Machine-learning estimates, not calculations

PtAs2(100) [Pa-3] covered by KN3(001) [I4/mcm] by surrogate r2SCAN+rVV10 -> interface separation energy 0.62 J m⁻²
P63mc GaN(10-10) on Pnma Ca2SiO4(110) by surrogate r2SCAN+rVV10 -> interface separation energy 1 J m⁻²
CaCN2(11-20) [R-3m] covered by RuB2(110) [Pmmn] by surrogate r2SCAN+rVV10 (remark: this method failed a lab check: work of separation) -> interface separation energy 1.35 J m⁻²
Pm-3m FeRh(100) on C2/m As2Te3(100) by surrogate r2SCAN+rVV10 (remark: this method failed a lab check: work of separation) -> interface separation energy 2.58 J m⁻²
CaMg2Sb2(0001) [P-3m1] covered by TbMg(111) [Pm-3m] by surrogate r2SCAN+rVV10 (remark: this method failed a lab check: work of separation) -> interface separation energy 1.38 J m⁻²
SiC(110) [F-43m] covered by B6P(10-11) [R-3m] by surrogate r2SCAN+rVV10 -> interface separation energy 4.63 J m⁻²
ZnCN2(110) [I-42d] covered by NbGe2(10-10) [P6222] by surrogate r2SCAN+rVV10 (remark: this method failed a lab check: work of separation) -> interface separation energy 1.13 J m⁻²
NbAs(101) [I41md] covered by Nd(0001) [P63/mmc] by surrogate r2SCAN+rVV10 -> interface separation energy 3.13 J m⁻²
Re(10-10) [P63/mmc] covered by Ti8C5(01-15) [R-3m] by surrogate r2SCAN+rVV10 -> interface separation energy 3.99 J m⁻²
ZnSe2(110) [Pa-3] covered by GeO2(110) [P42/mnm] by surrogate r2SCAN+rVV10 -> interface separation energy 1.02 J m⁻²
YSi(111) [Cmcm] covered by LaSb(100) [Fm-3m] by surrogate r2SCAN+rVV10 -> interface separation energy 1.33 J m⁻²
Na2S(111) [Fm-3m] covered by Al2O3(0001) [R-3c] by surrogate r2SCAN+rVV10 -> interface separation energy 2.12 J m⁻²
LiCl(100) [Fm-3m] covered by SrZrO3(100) [Pm-3m] by surrogate r2SCAN+rVV10 -> interface separation energy 0.69 J m⁻²
Ag3PS4(010) [Pmn21] covered by SnSe2(0001) [P-3m1] by surrogate r2SCAN+rVV10 -> interface separation energy 0.28 J m⁻²
NdS(100) [Fm-3m] covered by Ir(111) [Fm-3m] by surrogate r2SCAN+rVV10 -> interface separation energy 2.76 J m⁻²
GeO2(10-10) [P3121] covered by TiAl(101) [P4/mmm] by surrogate r2SCAN+rVV10 (remark: this method failed a lab check: work of separation) -> interface separation energy 3.55 J m⁻²
RuB2(110) [Pmmn] covered by Ti6Ge5(010) [Ibam] by surrogate r2SCAN+rVV10 -> interface separation energy 3.51 J m⁻²
Fm-3m HfC(100) on Fm-3m Na2O(110) by surrogate r2SCAN+rVV10 (remark: this method failed a lab check: work of separation) -> interface separation energy 1.17 J m⁻²
KMgH3(110) [Pm-3m] covered by Pt(100) [Fm-3m] by surrogate r2SCAN+rVV10 (remark: this method failed a lab check: work of separation) -> interface separation energy 2.48 J m⁻²
BiNbO4(010) [Pnna] covered by Nb4AlC3(0001) [P63/mmc] by surrogate r2SCAN+rVV10 (remark: this method failed a lab check: work of separation) -> interface separation energy 1.7 J m⁻²
Fm-3m Fe3Si(110) on F-43m BeS(110) by surrogate r2SCAN+rVV10 (remark: this method failed a lab check: work of separation) -> interface separation energy 1.24 J m⁻²
AlNbO4(20-1) [C2/m] covered by Nb3Sn(100) [Pm-3n] by surrogate r2SCAN+rVV10 (remark: this method failed a lab check: work of separation) -> interface separation energy 1.17 J m⁻²
I4/mmm MoSi2(110) on Fm-3m LaTe(100) by surrogate r2SCAN+rVV10 -> interface separation energy 1.73 J m⁻²
Pt(001) on TiSi2(001) (C49 structure) by surrogate r2SCAN+rVV10 (remark: this method has passed no lab check, and failed one on pairs that react) -> work of interfacial separation per unit area 5.21 J m⁻²